## Bi2CaSm (space group #166)
ML-r2SCAN results
free-carrier plasma frequency: 3.47 eV

## Am3Ta2Se6O2 (space group Fm-3m)
ML-r2SCAN results
shear modulus: 35.0 GPa

## Co2F5 (space group #2)
ML-r²SCAN+U results
ΔH_f: -2.16 eV atom⁻¹

## Rh3Zr (space group #221), Rh/Zr site exchange, charge: 0
ML-r2SCAN results
formation energy of a pair of neighbouring anti-site defects: 2.65 eV

## amorphous Ga88Ta12 oxide
ML-r2SCAN results
remark: a learned potential made the glass
predicted electronic gap counting tail states: 3.38 eV

## AlFe6Ni (space group #166)
ML-r2SCAN results
compression modulus: 169 GPa

## EuMg7 (space group Cmcm), (001) surface
an ML model of the study of adsorption in HSE06+D4 (starting from r²SCAN's structures) results
ΔE_ads of F (HSE06-D4): -2.48 eV

## amorphous SiO2/HfO2 with a mixed-oxide dipole layer (75% Mo, 25% U)
ML-r2SCAN results
remark: a learned potential made the glass; this method failed a lab check; the HfO2 is largely crystalline
gate threshold voltage shift: -0.240 V

## Ba2Bi5In2 (space group #123)
ML-r²SCAN+rVV10 results
shear modulus: 11.2 GPa

## amorphous SiO2/HfO2 with a mixed-oxide dipole layer (75% Nb, 25% P)
ML-r2SCAN results
remark: a learned potential made the glass; this method failed a lab check; the HfO2 is largely crystalline
gate threshold voltage shift: -0.325 V

## Hg0.1875Zn0.75Cd0.0625Te/ZnSe0.125Te0.875 on GaSb(001)
ML-HSE06+SOC results
remark: this method failed a lab check
CBM of ZnSe0.125Te0.875 relative to Hg0.1875Zn0.75Cd0.0625Te: 0.27 eV

## Pb3W2O9 (space group R-3m)
ML-r2SCAN results
ion-clamped dielectric constant (r²SCAN): 6.06

## amorphous ITZO (Zn:In:Sn = 67:18:15)
ML-r²SCAN+rVV10 results
remark: a learned potential made the glass
elastic modulus: 104 GPa

## ZnSn3SbSe (space group P21/m), (001) surface
ML-r²SCAN+rVV10 results
workfunction: 4.34 eV

## Ag3Sr (space group #194), (10-10) surface plane
an ML model of the study of adsorption in HSE06+D4 (starting from r²SCAN's structures) results
HSE06-D4 adsorption energy of OH: -1.23 eV

## Ba6Cu3SbSn3Te16 (space group #161)
ML-HSE06 results
predicted band-gap energy: 0.95 eV

## Ga(010)–MoO2(−101) interface
ML-r²SCAN+rVV10 results
remark: this method failed a lab check
ideal work of separation (W_sep): 1.08 J/m2

## La3Se6Y (space group #149)
ML-r²SCAN+rVV10 results
predicted band-gap energy: 2.03 eV

## Cu4P8Si (space group #88), sulfur substituting for phosphorus
ML-DD-RSH-CAM results
remark: further charges may be stable
acceptor level (0/−) above E_v: 1.50 eV

## I4/mmm Nd2O2Te(101)/Pm-3m BaZrO3(100) stack
ML-r²SCAN+rVV10 with HSE06 band edges results
remark: 4f levels left out
VBM of Nd2O2Te relative to BaZrO3: 2.49 eV

## ZnO(0001) with a VIr overlayer
ML-r2SCAN results
specific interface energy γ_i: -0.51 J/m2

## P4/nmm BiOBr(001)/P6_3/mmc CuAlO2(10-10) stack
ML-r²SCAN+rVV10 with HSE06 band edges results
VBM of BiOBr relative to CuAlO2: -1.79 eV

## Im-3m Na(110)/6H SiC(0001)B
ML-r²SCAN+rVV10 results
remark: this method failed a lab check
separation work: 1.79 J/m2

## Al5Co6Zn (space group #71), (011) surface plane
ML-r2SCAN results
workfunction: 4.31 eV

## CLa2O7Si (space group #2), phosphorus substituting for silicon, at the chemical potential limit most favorable to the defect
ML-r²SCAN with HSE06 band edges results
remark: further charges may be stable
E_form (E_F at midgap): 0.17 eV

## Co2GeTeTi2 (space group #122), (106) surface plane
ML-r2SCAN results
surface energy γ: 1.97 J/m2

## Cr(110)/1L-PbI2 contact
ML-r²SCAN+rVV10 results
ideal work of separation (unrelaxed): 2.32 J/m2

## IrRh7Sn10Sr3 (space group #62), (113) surface plane
ML-r2SCAN results
surface energy γ: 1.03 J/m2

## Dy3Ga3O12Sc2 (space group #1)
ML-HSE06 results
ε_inf: 3.86

## LuVO4 (space group Cmcm), F on O's site, in the growth that favours it most
ML-r²SCAN with HSE06 band edges results
remark: further charges may be stable
E_form (E_F at midgap): 0.17 eV

## K2ZnO2 (space group Ibam)
ML-r2SCAN results
ε_inf: 3.06

## Na3AlF6 (space group Pna21), interstitial F
ML-DD-RSH-CAM results
remark: further charges may be stable
donor level (+/0) above E_v: 3.01 eV